Surrogate-model predictions

{"formula": "AlAs", "case": "cobalt interstitial migration, 2+ charge state", "xc": "ML-HSE", "migration barrier [eV]": 0.75}
{"formula": "HfO2", "sg": "Pca21", "case": "S on O's site next to interstitial Mn", "xc": "estimated HSE", "complex binding energy ((S_{O}-Mnᵢ)[2−] formed from S_{O}[0] + Mnᵢ[2−], positive = bound) [eV]": 0.6}
{"formula": "rutile SnO2", "sg": "P42/mnm", "case": "Se on O's site next to interstitial Fe", "xc": "ML-HSE", "complex binding energy ((Se_{O}-Feᵢ)[3+] formed from Se_{O}[1+] + Feᵢ[2+], positive = bound) [eV]": 0.19}
{"formula": "zinc-blende SiGe", "sg": "F-43m", "case": "Ni on Ge's site next to interstitial vanadium (V, which isn't a vacancy), an ordered alloy", "xc": "ML-HSE", "complex binding energy ((Ni_{Ge}-vanadiumᵢ)[0] formed from Ni_{Ge}[1−] + vanadiumᵢ[1+], positive = bound) [eV]": 1.38}
{"formula": "bixbyite In2O3", "sg": "Ia-3", "case": "Ca on In's site next to Y on In's site", "xc": "ML-HSE", "complex binding energy (neutral defects, positive = bound) [eV]": 0.09}
{"formula": "4H-SiC", "case": "titanium–selenium defect pair (TiSi–SeSi)", "xc": "ML-predicted HSE", "complex binding energy (neutral defects, positive = bound) [eV]": 0.37}
{"formula": "MgO", "case": "indium–aluminum defect pair (InMg–AlMg)", "xc": "ML-HSE", "complex binding energy (Fermi level at the conduction band minimum, positive = bound) [eV]": 0.43}
{"formula": "AlN", "case": "tin–cadmium defect pair (SnAl–CdAl)", "xc": "surrogate HSE", "complex binding energy (Fermi level at the valence band maximum, positive = bound) [eV]": -0.11}
{"formula": "2H-MoS2", "sg": "P63/mmc", "case": "vacancy of S next to interstitial Fe", "xc": "surrogate HSE", "complex binding energy (neutral defects, positive = bound) [eV]": 2.59}
{"formula": "orthorhombic YF₃", "case": "copper interstitial migration, 2+ charge state", "xc": "ML-estimated r²SCAN", "migration barrier [eV]": 1.66}
{"formula": "rutile TiO₂", "case": "gold interstitial migration, 1- charge state", "xc": "estimated HSE", "migration barrier [eV]": 1.18}
{"formula": "ZnO", "case": "nitrogen–nitrogen defect pair (Nᵢ–N_{O})", "xc": "estimated HSE", "remark": "shallow levels aren't counted", "transition level ε(0/1−) measured from the VBM [eV]": 2.49}
{"formula": "bixbyite Y₂O₃", "case": "tungsten interstitial migration, 3+ charge state", "xc": "ML-r²SCAN", "migration barrier [eV]": 2.19}
{"formula": "monoclinic Ga₂O₃", "case": "sodium–calcium defect pair (NaGa–CaGa)", "xc": "ML-estimated HSE", "remark": "shallow levels aren't counted", "transition level ε(1+/0) measured from the VBM [eV]": 0.66}
{"formula": "α-Al2O3", "sg": "R-3c", "case": "Ca on Al's site next to interstitial N", "xc": "ML-HSE", "complex binding energy ((Ca_{Al}-Nᵢ)[2+] formed from Ca_{Al}[0] + Nᵢ[2+], positive = bound) [eV]": 1.29}
{"formula": "alpha-quartz SiO₂", "case": "lithium–beryllium defect pair (Liᵢ–Beᵢ)", "xc": "surrogate HSE", "remark": "shallow levels aren't counted", "transition level ε(1+/1−) measured from the VBM [eV]": 6.81}